| formula | symmetry | method | remark | magnetic moment [μB/atom] |
|---|---|---|---|---|
| KMoOCl4 | P21/c | ML-r2SCAN+U+rVV10 | - | 0.000 |
| Cs2NaSmHF5 | Amm2 | ML-r2SCAN meta-GGA | 4f moments left out | 0.000 |
| Ba4Zn4Ge19 | I-42m | ML-r2SCAN meta-GGA | - | 0.000 |
| Cr7As3 | C2/m | ML-r2SCAN meta-GGA | - | 0.002 |
| CuMnRuO6 | C2/c | ML-r2SCAN+U | - | 0.001 |
| Fe3Co5Si | P31m | ML-r2SCAN meta-GGA | - | 1.890 |
| MgFe2Al2 | Cmmm | ML-r2SCAN meta-GGA | - | 0.001 |
| CrNbCoSi | R3 | ML-r2SCAN meta-GGA | - | 0.013 |
| C8H5NO8U | C2/c | ML-r2SCAN meta-GGA | - | 0.000 |
| K2MgP | P4/nmm | ML-r2SCAN meta-GGA | - | 0.003 |
| SrS2O7 | P21/c | ML-r2SCAN meta-GGA | - | 0.000 |
| Hf6V3Co16Si15 | Immm | ML-r2SCAN meta-GGA | - | 0.001 |